Estimates, from a fitted model

Columns: ML-estimated thermal conductivity [W m⁻¹ K⁻¹]; ML-estimated heat of formation [eV/atom]; ML-estimated shear modulus [GPa]; ML-estimated Debye θ [K]; ML-estimated atomic volume [Å³ per atom]
RbBiSeS: 0.66 -0.80 20.2 192 30.2
SrTiGaP3O12: 2.5 -2.8 49.0 521 12.67
V₂SeO₆: 2.3 -1.9 36.5 397 12.23
Ca₃I₈H₂: 0.9 -1.3 6.2 121 36.7
Cs₄ZnSb₂Cl₁₂: 0.34 -1.6 8.1 158 31.9
NaLaTe2 (R-3m): 1.6 -1.6 15.9 180 34.4
Sr₃InAs₃: 1.2 -1.1 26.0 239 29.2
CuSbSCl₂ (Cmcm): 1.0 -0.65 17.7 230 21.9
RbLu(TeO₄)₂: 2.7 -1.9 37.4 309 14.77
Cs₆ZnO₄: 0.68 -1.4 8.6 136 27.5
K3Ho3TeF18: 0.9 -3.4 17.3 260 15.09
Hg₀.₈₄Zn₀.₁₆Se (F4̄3m): 0.8 -0.30 16.1 158 27.4
SrGa₂SiSe₆: 0.68 -1.1 20.4 227 25.3
MgSeO₄: 5.2 -1.7 45.6 482 12.03
CdCu₂Se₂: 1.0 -0.39 21.2 205 19.58
Mn₀.₃₂Cd₂.₆₈TeO₆: 2.6 -1.4 46.8 353 12.77
LiBiSe2 (Fm-3m): 0.8 -0.72 21.8 204 23.9
MoPtO₄: 7.4 -1.4 45.3 327 12.37
Tm₄Zr₃SeO₁₄: 1.7 -3.5 76 457 12.69
SbF₅: 2.6 -2.3 14.5 234 15.06
Ca14Si4Cl18O13: 1.7 -3.0 23.3 351 18.99
TeMo₃Pb₂O₁₂: 1.2 -1.7 24.7 257 14.58
NdAl₂.₉₆Ga₀.₀₄Pb₂O₈: 2.0 -2.8 39.8 342 15.23
Rb₃In₃Bi₄Te₁₂: 0.43 -0.50 11.6 135 36.8
SrFCl₀.₆₇Br₀.₃₃: 1.5 -3.5 26.0 287 20.2
K₇SbAs₃.₀₈P₀.₉₂ (Pmn2₁): 0.63 -0.56 9.4 193 34.1
Nd2Na15Ga2Ge3Sb13: 0.9 -0.47 13.8 205 28.8
RbYSe₂: 2.4 -2.0 24.2 236 30.2
CsBiO₂: 1.1 -1.4 11.6 149 23.7
Ca₃InSb₃: 1.3 -0.9 22.5 232 30.3
NdGaSe₃: 0.9 -1.5 26.5 235 24.9
Ca₀.₉Sr₀.₁H₂: 4.7 -0.62 32.9 519 12.58